ML estimates for possibly hypothetical materials (not calculations):

Mg₃Al₁₀GeO₂₀ [No. 12], (100) surface, from the bulk band edges
functional: ML-HSE06 hybrid DFT
electron affinity (EA): 2.19 eV

LiCuF₃ [No. 14], (001) surface, from the bulk band edges
functional: ML-HSE06 hybrid DFT
electron affinity (EA): 4.14 eV

cadmium(II) selenide [No. 186], (21-30) surface, from the bulk band edges
functional: ML-r2SCAN meta-GGA
electron affinity (EA): 4.92 eV

YNbO4 [P2/c], (11-1) surface, from the bulk band edges
functional: ML-r2SCAN meta-GGA
electron affinity (EA): 3.55 eV

Zn₆H₈CdCl₂N₄ [No. 15], (100) surface, from the bulk band edges
functional: ML-HSE06 hybrid DFT
electron affinity (EA): 2.92 eV

In3GaAsP3 [P4/mmm], (102) surface, from the bulk band edges
functional: ML-HSE06 hybrid DFT
electron affinity (EA): 4.23 eV

SrLa₂O₄ [No. 139], (101) surface, from the bulk band edges
functional: ML-r2SCAN meta-GGA
electron affinity (EA): 1.03 eV

Li₃IrH₆ [No. 62], (001) surface, from the bulk band edges
functional: ML-HSE06 hybrid DFT
electron affinity (EA): 1.77 eV

Li₃Hg₂In₃S₈ [No. 81], (102) surface, from the bulk band edges
functional: ML-r2SCAN+rVV10
electron affinity (EA): 4.57 eV

Rb4Mg3H10 [Cmce], (010) surface, from the bulk band edges
functional: ML-HSE06 hybrid DFT
electron affinity (EA): -0.22 eV

NASICON-type BaZr₄(PO₄)₆, (10-14) surface, from the bulk band edges
functional: ML-r2SCAN meta-GGA
electron affinity (EA): 2.34 eV

TiRhSb [No. 216], (100) surface, from the bulk band edges
functional: ML-r2SCAN meta-GGA
electron affinity (EA): 3.33 eV

TlV3SnTe2S6 [Pmn21], (010) surface, from the bulk band edges
functional: ML-r2SCAN meta-GGA
electron affinity (EA): 4.19 eV

potassium bromate [No. 160], (10-14) surface, from the bulk band edges
functional: ML-HSE06 hybrid DFT
electron affinity (EA): 1.96 eV

ZnTe(SeTe₄) [No. 85], (001) surface, from the bulk band edges
functional: ML-HSE06 hybrid DFT
electron affinity (EA): 4.25 eV

CaBi₆O₄(PO₄)₄ [No. 2], (001) surface, from the bulk band edges
functional: ML-r2SCAN meta-GGA
electron affinity (EA): 2.19 eV